{"compound": "Mo1 O6 Y1 Zn2", "space_group": "#2", "method": "ML-DFT-HSE06", "predicted bandgap [eV]": 1.84}
{"compound": "Al1 Fe3 Sb1 Ta2", "space_group": "#62", "method": "ML-DFT-r2SCAN", "electron effective mass [mₑ]": 1.14}
{"compound": "a-Te80Ga13As7", "method": "ML-DFT-HSE06", "remark": "a learned potential made the glass", "predicted bandgap energy with band tails omitted [eV]": 1.21}
{"compound": "Cu2 Ga1 Pt2", "space_group": "#12", "method": "ML-DFT-r2SCAN", "Drude plasma frequency [eV]": 6.26}
{"compound": "Cs2 F2 O1 Zn1", "space_group": "#63", "method": "ML-DFT-r2SCAN", "elastic shear modulus [GPa]": 12.1}
{"compound": "Li2 N2 Si1", "space_group": "#122", "method": "ML-DFT-r2SCAN", "effective mass (holes) [mₑ]": 1.61}
{"compound": "Co(0001) on WSi2(101) (molybdenum disilicide structure)", "method": "ML-r2SCAN+rVV10", "remark": "this method failed a lab check", "work of separation W_sep [J m⁻²]": 4.05}
{"compound": "ZnO/In0.1875Al0.5625Ga0.25N on GaN(0001)", "method": "ML-HSE06 + spin-orbit coupling", "remark": "this method failed a lab check", "CBO (In0.1875Al0.5625Ga0.25N relative to ZnO) [eV]": 0.46}